Machine-learning estimates, not calculations

We ran surrogate r²SCAN+rVV10 on orthorhombic FeAl6(001) deposited on tetragonal CuAlS2(110) (remark: this method failed a lab check: work of separation) and found that its work of separation is 0.95 J/m².

We ran surrogate r²SCAN+rVV10 on HfSiO4(101) with a Ta(110) overlayer (remark: this method failed a lab check: a work of adhesion's change between two substrates) and found that its work of separation is 1.8 J/m².

When bcc Ta(111) deposited on rhombohedral SrZrN2(10-14) is calculated with surrogate r²SCAN+rVV10 (remark: this method failed a lab check: work of separation), the work of separation is 2.15 J/m².

When orthorhombic Au2O3(010) deposited on cubic Ge(111) is calculated with surrogate r²SCAN+rVV10, the work of separation is 2.68 J/m².

We ran surrogate r²SCAN+rVV10 on P4/mmm BaNb4O6(100) on P42/mnm GeO2(100) (remark: this method failed a lab check: work of separation) and found that its work of separation is 2.15 J/m².

We ran surrogate r²SCAN+rVV10 on Fm-3m Pd(110) on Immm V3B4(110) and found that its work of separation is 4.2 J/m².

We ran surrogate r²SCAN+rVV10 on hexagonal Sr(10-11) deposited on WC-type ZrTe(10-10) and found that its work of separation is 1.32 J/m².

When Fm-3m Th(111) on P-4m2 Ga2AsP(100) [zincblende (110)] is calculated with surrogate r²SCAN+rVV10 (remark: this method failed a lab check: work of separation), the work of separation is 2.32 J/m².